Estimated by a model fitted to DFT

Mn5Si3-type Y5Si3(0001)/hexagonal Mg(0001) stack | estimated r²SCAN+rVV10 | interface separation energy: 1.54 J m⁻²
cubic CoGa(110)/tetragonal BaTiO3(110) stack | estimated r²SCAN+rVV10 (remark: this method failed a lab check: work of separation) | interface separation energy: 1.05 J m⁻²
Fm-3m Co2FeAl(111) on Fd-3m LuIr2(111) | estimated r²SCAN+rVV10 | interface separation energy: 4.16 J m⁻²
fcc Al(100)/orthorhombic ScSi(010) stack | estimated r²SCAN+rVV10 | interface separation energy: 1.85 J m⁻²
fcc Au(111)/tetragonal CsAgO(110) stack | estimated r²SCAN+rVV10 (remark: this method failed a lab check: work of separation) | interface separation energy: 0.65 J m⁻²
tetragonal MnGa(001)/fcc Al(111) stack | estimated r²SCAN+rVV10 | interface separation energy: 3.32 J m⁻²
body-centered tetragonal In(001)/perovskite GdGaO3(100) stack | estimated r²SCAN+rVV10 (remark: this method failed a lab check: work of separation) | interface separation energy: 0.58 J m⁻²
P63/mmc Ru(0001) on Fm-3m Rh(100) | estimated r²SCAN+rVV10 | interface separation energy: 5.21 J m⁻²
cubic ThN(111)/orthorhombic KO(110) stack | estimated r²SCAN+rVV10 (remark: this method failed a lab check: work of separation) | interface separation energy: 2.59 J m⁻²
P-3m1 Ti2O(01-11) on Pnma PtSi(100) | estimated r²SCAN+rVV10 | interface separation energy: 3.45 J m⁻²
orthorhombic Co2Si(100)/tetragonal SrGa4(103) stack | estimated r²SCAN+rVV10 | interface separation energy: 3.16 J m⁻²
Cmcm BaPd(010) on Fm-3m LaMg3(111) | estimated r²SCAN+rVV10 | interface separation energy: 1.09 J m⁻²
CrB-type NiB(010)/chalcopyrite AgInTe2(001) stack | estimated r²SCAN+rVV10 (remark: this method failed a lab check: work of separation) | interface separation energy: 1.54 J m⁻²
tetragonal Mn2Au(103)/hexagonal NbAu2(11-20) stack | estimated r²SCAN+rVV10 | interface separation energy: 3.33 J m⁻²
tetragonal CoPt(001)/orthorhombic IrGe(011) stack | estimated r²SCAN+rVV10 | interface separation energy: 3.38 J m⁻²
hexagonal NbAu2(10-10)/trigonal Ta2C(0001) stack | estimated r²SCAN+rVV10 | interface separation energy: 5.18 J m⁻²
rhombohedral YOF(0001)/orthorhombic GeSe(100) stack | estimated r²SCAN+rVV10 | interface separation energy: 0.31 J m⁻²
Ca(111) on NbC(110) (rock salt structure) | estimated r²SCAN+rVV10 (remark: this method has passed no lab check, and failed one on pairs that react) | work of interfacial separation per unit area: 3.06 J m⁻²
hexagonal LaZn5(11-21)/cubic ZrRu(110) stack | estimated r²SCAN+rVV10 | interface separation energy: 2.98 J m⁻²
marcasite-type OsSb2(110)/tetragonal GeO2(110) stack | estimated r²SCAN+rVV10 | interface separation energy: 0.49 J m⁻²
orthorhombic Pd7Se4(110)/orthorhombic SrSn(010) stack | estimated r²SCAN+rVV10 | interface separation energy: 1.82 J m⁻²
cubic TiN(100)/cubic Lu2Ti2O7(100) stack | estimated r²SCAN+rVV10 (remark: this method failed a lab check: work of separation) | interface separation energy: 1.27 J m⁻²
cubic Ir(111)/monoclinic Sc2Si2O7(110) stack | estimated r²SCAN+rVV10 (remark: this method failed a lab check: work of separation) | interface separation energy: 1.09 J m⁻²
rhombohedral Sb2TeSe2(0001)/tetragonal HfO2(100) stack | estimated r²SCAN+rVV10 | interface separation energy: 0.47 J m⁻²
P6/mmm LaGa2(10-12) on Fm-3m Ag(100) | estimated r²SCAN+rVV10 | interface separation energy: 1.77 J m⁻²
Tl(0001) on an YOF(0001) substrate | estimated r²SCAN+rVV10 (remark: this method failed a lab check: a work of adhesion's change between two substrates) | work of interfacial separation per unit area: 0.37 J m⁻²
Cmcm Pd3S(001) on P42/nmc ZrO2(001) | estimated r²SCAN+rVV10 (remark: this method failed a lab check: work of separation) | interface separation energy: 1.18 J m⁻²
orthorhombic Sc2Se3(001)/cubic Ge(110) stack | estimated r²SCAN+rVV10 | interface separation energy: 1.14 J m⁻²
I4/m Ti5Se4(110) on P4/mbm Nb3B2(111) | estimated r²SCAN+rVV10 | interface separation energy: 2.71 J m⁻²
monoclinic AlNbO4(20-1)/tetragonal Sr2ZnN2(001) stack | estimated r²SCAN+rVV10 | interface separation energy: 2.4 J m⁻²
B2 HoRh(111)/tetragonal TaO2(100) stack | estimated r²SCAN+rVV10 | interface separation energy: 2.2 J m⁻²
Pnma PtSi(011) on P42/mnm TiO2(101) | estimated r²SCAN+rVV10 (remark: this method failed a lab check: work of separation) | interface separation energy: 1.55 J m⁻²